# Properties predicted by machine learning (not first-principles results)

Task: estimate the ML-r2SCAN+rVV10 with HSE06 band edges result for TiN(001)/BP(110).
Answer: Schottky barrier to the conduction band 1.16 eV

Q: What does ML-r2SCAN+rVV10 with HSE06 band edges give for Ru(0001)/Sr2TiO4(001)?
A: The Schottky barrier to the conduction band is 0.83 eV.

Task: estimate the ML-r2SCAN+rVV10 with HSE06 band edges result for TiN(001) on GaPO4(01−12) (berlinite structure).
Answer: Schottky barrier to the conduction band 1.82 eV

Task: estimate the ML-r2SCAN+rVV10 with HSE06 band edges result for Bi(0001) on Hf-ended SrHfO3(010) (orthorhombic perovskite structure).
Answer: Schottky barrier to the conduction band 3.12 eV

Q: What does ML-r2SCAN+rVV10 with HSE06 band edges give for Al3Sc(111) on ZrO2(100) (polar orthorhombic hafnia structure)?
A: The Schottky barrier to the conduction band is 1.16 eV.

Task: estimate the ML-r2SCAN+rVV10 with HSE06 band edges result for Mo(110)/LaGaO3(120).
Answer: Schottky barrier to the conduction band 1.95 eV

Task: estimate the ML-r2SCAN+rVV10 with HSE06 band edges result for Pd(111)/CdF2(111).
Answer: Schottky barrier to the conduction band 1.06 eV

Q: What does ML-r2SCAN+rVV10 with HSE06 band edges give for Cr(110)/SrO(001)?
A: The Schottky barrier to the conduction band is 1.60 eV.

Task: estimate the ML-r2SCAN+rVV10 with HSE06 band edges result for Pb(111)/LiF(110).
Answer: Schottky barrier to the conduction band 5.95 eV

Q: What does ML-r2SCAN+rVV10 with HSE06 band edges give for Au(111)/SnO2(101)?
A: The Schottky barrier to the conduction band is 0.12 eV.

Task: estimate the ML-r2SCAN+rVV10 with HSE06 band edges result for TiN(001) on Ca-ended CaZrO3(010) (orthorhombic perovskite structure).
Answer: Schottky barrier to the conduction band 0.92 eV

Task: estimate the ML-r2SCAN+rVV10 with HSE06 band edges result for Pd(001)/ZnF2(110).
Answer: Schottky barrier to the conduction band 1.85 eV

Task: estimate the ML-r2SCAN+rVV10 with HSE06 band edges result for Os(0001) on YAlO3(001) (orthorhombic perovskite structure).
Answer: Schottky barrier to the conduction band 3.67 eV

Q: What does ML-r2SCAN+rVV10 with HSE06 band edges give for Ga(010)/MgGa2O4(001)?
A: The Schottky barrier to the conduction band is 1.66 eV.

Task: estimate the ML-r2SCAN+rVV10 with HSE06 band edges result for Ce(111) on ZrO2(101) (tetragonal zirconia structure).
Answer: Schottky barrier to the conduction band 1.03 eV

Task: estimate the ML-r2SCAN+rVV10 with HSE06 band edges result for Pt(111)/BaF2(111).
Answer: Schottky barrier to the conduction band 4.64 eV